{"formula": "CaGe₂Se₅", "sg": "C2/c", "xc": "ML-r2SCANh, of the electrons alone, at long wavelengths", "refractive index": 2.49}
{"formula": "Sr3UO6", "sg": "R-3", "xc": "ML-r2SCAN", "refractive index": 1.88}
{"formula": "Si₃TeS₈", "sg": "R3̄m", "xc": "ML-HSE06", "refractive index": 2.88}
{"formula": "FeW(SeO4)(OH)", "sg": "P21/m", "xc": "ML-r2SCAN and HSE06", "refractive index": 2.03}
{"formula": "Ni2GeO4", "sg": "Pnma", "xc": "ML-HSE06, of the electrons alone, at long wavelengths", "refractive index": 1.94}
{"formula": "Y₃NiO₆", "sg": "R3̄", "xc": "ML-r2SCAN+U and HSE06", "refractive index": 2.07}
{"formula": "MgGaInTeSe3", "sg": "P1", "xc": "ML-r2SCAN and r2SCAN+rVV10", "refractive index": 2.52}
{"formula": "LiSr₄Po₄N₈F", "sg": "P4nc", "xc": "ML-HSE06", "refractive index": 2.69}
{"formula": "ScTiNbO6", "sg": "P42nm", "xc": "ML-HSE06", "refractive index": 2.28}
{"formula": "GdSn₂O₄", "sg": "C2/c", "xc": "ML-r2SCAN and HSE06", "refractive index": 2.24}
{"formula": "CdPdSeO₆", "sg": "P312", "xc": "ML-HSE06", "refractive index": 2.27}
{"formula": "Y₂Ce₈O₁₉", "sg": "P4̄m2", "xc": "ML-HSE06", "refractive index": 2.30}
{"formula": "GdBiGaAlO₆", "sg": "P1̄", "xc": "ML-HSE06, of the electrons alone, at long wavelengths", "refractive index": 2.15}
{"formula": "SrV2O6", "sg": "C2/m", "xc": "ML-r2SCAN, of the electrons alone, at long wavelengths", "refractive index": 1.93}
{"formula": "Bi₂P₂O₇F₂", "sg": "P3", "xc": "ML-r2SCAN, of the electrons alone, at long wavelengths", "refractive index": 1.85}
{"formula": "KNaLiP₇", "sg": "P2₁2₁2₁", "xc": "ML-r2SCAN, of the electrons alone, at long wavelengths", "refractive index": 2.34}
{"formula": "Ca3Dy4O9", "sg": "P4mm", "xc": "ML-HSE06", "refractive index": 1.89}
{"formula": "RbUSbO₆", "sg": "P4₁", "xc": "ML-r2SCAN, of the electrons alone, at long wavelengths", "refractive index": 1.94}
{"formula": "KVBr₂F₄", "sg": "C2/m", "xc": "ML-r2SCAN and r2SCAN+rVV10", "refractive index": 2.06}
{"formula": "RbH₂₀C₁₂N₅", "sg": "R32", "xc": "ML-r2SCAN and r2SCAN+rVV10", "refractive index": 1.577}
{"formula": "Si₃Co₂O₉", "sg": "P1̄", "xc": "ML-HSE06", "refractive index": 1.78}
{"formula": "Mg₂ErTaO₆", "sg": "R3", "xc": "ML-r2SCAN", "refractive index": 1.97}
{"formula": "CsMoO₂(TaO₄)", "sg": "Fddd", "xc": "ML-HSE06", "refractive index": 1.95}
{"formula": "SnAtCl", "sg": "Pnma", "xc": "ML-r2SCAN and r2SCAN+rVV10", "refractive index": 2.64}